Surrogate-model predictions

According to ML-estimated r²SCAN+rVV10, P4/mmm TiAlN2(110) [rock salt (100)]/R-3m Pt3Te4(0001) has a work of separation of 0.86 J/m².
At the ML-estimated r²SCAN+rVV10 level, F-43m GaP(111)A/P63/m Si3N4(0001) shows a work of separation of 2.27 J/m².
According to ML-estimated r²SCAN+rVV10, R-3m Bi(0001)/Cmcm Hf3AlN(001) has a work of separation of 1.4 J/m².
According to ML-estimated r²SCAN+rVV10, Im-3m Fe(111)/R-3m NiCl2(0001) (remark: this method failed a lab check: work of separation) has a work of separation of 0.26 J/m².
According to ML-estimated r²SCAN+rVV10, Pnma PbCl2(101)/P42/ncm AuI(001) has a work of separation of 0.18 J/m².
At the ML-estimated r²SCAN+rVV10 level, a CuAu(101)/Mo-terminated Mo2B(001) stack (remark: this method has passed no lab check, and failed one on pairs that react) shows a work of separation of 3.83 J/m².
At the ML-estimated r²SCAN+rVV10 level, Fm-3m TiN(100)/I4/mcm Hf2Ge(101) shows a work of separation of 1.77 J/m².
According to ML-estimated r²SCAN+rVV10, Fm-3m Yb(111)/P-6m2 TaN(10-10) has a work of separation of 2.39 J/m².
At the ML-estimated r²SCAN+rVV10 level, I-42d CuGaS2(101)/F-43m LiZnP(110) shows a work of separation of 0.99 J/m².
At the ML-estimated r²SCAN+rVV10 level, P212121 Ag2SiO3(011)/Pnnm PtO2(110) shows a work of separation of 1.16 J/m².
At the ML-estimated r²SCAN+rVV10 level, I4/mmm In(101)/R-3c CaCO3(0001) (remark: this method failed a lab check: work of separation) shows a work of separation of 0.33 J/m².
According to ML-estimated r²SCAN+rVV10, Fm-3m Ag(100) on Immm LiC(101) (remark: this method failed a lab check: work of separation) has a work of separation of 0.61 J/m².
According to ML-estimated r²SCAN+rVV10, Pnnm CuSe2(010)/Fm-3m TiN(100) has a work of separation of 1.01 J/m².
At the ML-estimated r²SCAN+rVV10 level, a Cu(111)/SnO2(100) stack (remark: this method failed a lab check: a work of adhesion's change between two substrates) shows a work of separation of 1.29 J/m².
At the ML-estimated r²SCAN+rVV10 level, R-3m Sb(0001) on I-42d CuGaS2(110) (remark: this method failed a lab check: work of separation) shows a work of separation of 0.37 J/m².
According to ML-estimated r²SCAN+rVV10, Ia-3 Pr2O3(100)/I4/mmm Ba4As2O(001) has a work of separation of 1.18 J/m².
According to ML-estimated r²SCAN+rVV10, Pm-3m LaSn3(100)/I41/a CaWO4(001) (remark: this method failed a lab check: work of separation) has a work of separation of 0.8 J/m².
According to ML-estimated r²SCAN+rVV10, P4mm PbTiO3(100)/Cmc21 Ag5SbS4(010) has a work of separation of 0.62 J/m².
According to ML-estimated r²SCAN+rVV10, P63/mmc Nb2GaC(0001)/P-62m SrAs(10-10) (remark: this method failed a lab check: work of separation) has a work of separation of 2.44 J/m².
At the ML-estimated r²SCAN+rVV10 level, P213 RhSi(110)/P63/mcm Hf5Al3N(10-10) shows a work of separation of 3.48 J/m².
According to ML-estimated r²SCAN+rVV10, a Fe(110)/TaB(111) stack (remark: this method has passed no lab check, and failed one on pairs that react) has a work of separation of 4.67 J/m².
According to ML-estimated r²SCAN+rVV10, P63/mmc Hf2S(10-12)/F-43m InSb(100) (remark: this method failed a lab check: work of separation) has a work of separation of 2.38 J/m².
According to ML-estimated r²SCAN+rVV10, P213 PdGa(100)/Pm-3m ErMg(100) has a work of separation of 2.98 J/m².
According to ML-estimated r²SCAN+rVV10, Pnma Sr3GeO(100)/Pm-3m PbTiO3(110) has a work of separation of 1.4 J/m².
At the ML-estimated r²SCAN+rVV10 level, P63/mmc Nb2GaC(0001) on Pm-3m HoTl(111) shows a work of separation of 3.22 J/m².
According to ML-estimated r²SCAN+rVV10, Pm-3m Ti3InN(111)/Pm-3m HoHg(111) has a work of separation of 2.73 J/m².
At the ML-estimated r²SCAN+rVV10 level, Pnma TiSi(110)/F-43m YNiSb(110) (remark: this method failed a lab check: work of separation) shows a work of separation of 2.13 J/m².
According to ML-estimated r²SCAN+rVV10, P6/mmm ZrB2(0001)/Pnma CsPbBr3(010) (remark: this method failed a lab check: work of separation) has a work of separation of 1.99 J/m².
At the ML-estimated r²SCAN+rVV10 level, R-3m RbPrSe2(10-11)/I-42d CdSiAs2(110) shows a work of separation of 0.32 J/m².
According to ML-estimated r²SCAN+rVV10, a Rh(111)/Ti-terminated Ti5Si3(0001) stack (remark: this method has passed no lab check, and failed one on pairs that react) has a work of separation of 5.28 J/m².
According to ML-estimated r²SCAN+rVV10, I41/amd Sn(110) on Pnma IrSi(010) has a work of separation of 2.26 J/m².
At the ML-estimated r²SCAN+rVV10 level, an AgMg(110)/NaF(110) stack (remark: this method failed a lab check: a work of adhesion's change between two substrates) shows a work of separation of 0.75 J/m².